About these data: all values are estimated by a machine-learned model of the named method and are neither calculated nor measured. Some random noise has been added.

The short answer is that the ML-estimated HSE06 pair binding energy (neutral charge states, negative if unbound) for a complex of an interstitial Cl atom and substitutional Ru at nearest-neighbour separation in silicon is about 0.40 eV.
The ML-estimated HSE06 data give the binding energy for a single Pt atom replacing Ge with a substitutional H atom as its nearest neighbour in germanium (remark: all defects neutral) as 1.6 eV.
In the case of Au occupying one Si site with substitutional Sb as its nearest neighbour in silicon, the binding energy (energy released when two neutral defects form a neutral pair) from ML-estimated HSE06 is about 1.23 eV.
Evaluating the defect-pair binding energy for Se on the Ge sublattice and the Sc_Ge substitutional defect on neighbouring sites in SiGe, ordered as zinc blende (the real alloy is random) (remark: all defects neutral) with ML-estimated HSE06 gives 1.3 eV.
The ML-estimated HSE06 value of the pair dissociation energy (energy needed to split the neutral pair into isolated neutral defects) for Si containing the Br_Si substitutional defect and La on the Si sublattice as nearest neighbours is 3.6 eV.
Entry for a complex of one vacancy and two N and one Ge on adjoining lattice sites in Si (Fd-3m): ML-estimated HSE06 vacancy-dopant cluster binding energy (amount by which the neutral cluster lies below all its isolated neutral parts) = 5.17 eV.
We report the ML-estimated HSE06 neutral-pair binding energy (positive when the pair is more stable than its separate neutral parts) for the nearest-neighbour configuration of the Br_Si substitutional defect and Ge on a host lattice site in silicon as 0.4 eV.
Method: ML-estimated HSE06; property: binding energy (cost of moving the two defects far apart, all species neutral); structure: Ga occupying one Si site paired with Ru on a host lattice site at nearest-neighbour distance in Si; value: 0.1 eV.
The neutral-pair binding energy that ML-estimated HSE06 assigns to an extra Pt atom between lattice sites paired with an extra C atom between lattice sites at nearest-neighbour distance in SiGe (F-43m) is about 1.3 eV.
